Machine-learning estimates for materials that may not exist (not simulated directly):

ML-HSE06+SOC gives the interface of Ge0.90625Si0.09375 with Ge0.84375Si0.15625 (substrate: Si0.71875Ge0.28125(001)) (remark: this method failed a lab check) a conduction band offset of Si0.15625Ge0.84375 with respect to Si0.09375Ge0.90625 of 0.0 eV.

ML-r2SCAN+rVV10 predicts that 1L HfSe2 in contact with Pt(100) has an unrelaxed work of separation W_sep of 1.5 J m⁻².

ML-r2SCAN+rVV10 gives monolayer Bi2Te3 on Nb(110) an unrelaxed work of separation W_sep of 3.5 J m⁻².

ML-r²SCAN predicts that Si–Y–O–N glass (27.1 at.% Si, 12.2 at.% Y, 37.7 at.% O and 23.1 at.% N) (remark: a learned potential made the glass) has a predicted bandgap energy with band tails included of 3.6 eV.

ML-r²SCAN gives Sr6Ho2In3Ag7Au4 [R3m] an intraband plasma frequency of 3.0 eV.

ML-r²SCAN predicts that the Sc3Hf3N5 (31-2) surface [C2/m, #12] has a surface energy σ of 1.5 J m⁻².

ML-r²SCAN predicts that Ag2MgSiSe3S [Pc, #7] (temperature: 300) has a mean κ_lat at 300 K with no phonon–isotope scattering (r2SCAN phonon BTE) of 0.5 W/mK.

ML-r²SCAN predicts that ScRhSn [I4/mcm, #140] has a shear modulus of 42 GPa.

ML-r²SCAN gives Os3Ca/a-ZrO2 (remark: a learned potential made the glass) an unrelaxed work of separation of 2.7 J m⁻².

ML-r²SCAN gives an isolated Sc solute atom in Cu [Fm-3m, #225] a solution enthalpy referenced to the pure solute element of 0.0 eV.

ML-HSE gives the PbSnS2 (021) surface [Pmc2_1, #26] (from the bulk band edges) a VBM depth below vacuum of 4.9 eV.

ML-r²SCAN gives BeTe(001) contacted by HfB2 a γ_int of 1.9 J m⁻².

ML-r2SCAN with HSE06 band edges gives interstitial Ba in Ba2CuO3 [C2/c] (in the growth that favours it most) (remark: further charges may be stable) an E_form (E_F at midgap) of 5.1 eV.

ML-r²SCAN gives Ru3Al on amorphous ZrO2 (remark: a learned potential made the glass) an unrelaxed work of separation of 2.3 J m⁻².

ML-r²SCAN gives Co7SnSb2 [I4/mmm] an intraband plasma frequency of 3.6 eV.

ML-r2SCAN with HSE06 band edges gives 6H-SiC(000-1) contacted by Gd3Si5 (remark: this method failed a lab check; 4f levels left out) an electron Schottky barrier of 2.1 eV.

ML-r²SCAN predicts that Sc2MgGa3Al9W [Pmmm, #47] has a shear modulus of 66 GPa.

ML-r2SCAN+rVV10 predicts that Ca4BiB4N6 [I-4m2, #119] has a predicted band gap E_g of 0.0 eV.

ML-r2SCAN+rVV10 gives RuTeS [P2_1/c, #14] a bulk modulus of 141 GPa.

ML-HSE predicts that Si–Ta–O–N glass (20.9 at.% Si, 13.9 at.% Ta, 42.4 at.% O and 22.8 at.% N) (remark: a learned potential made the glass) has a predicted bandgap energy with band tails included of 3.3 eV.

ML-r2SCAN+rVV10 gives LiAlSi2N4 [P-1] an electron band mass of 0.5 m_0.

ML-GGA-PBEsol predicts that NaCl-type NpTe has a ρ(300 K) of 22 μΩ-cm.

ML-HSE predicts that Ba2MgLa3C3O9N3 [R3, #146] has an ε(0) of 19.

ML-r²SCAN gives Mg3SiO [Pnma] (at 300 K) a phonon thermal conductivity of the isotopically pure crystal of 4 W/mK.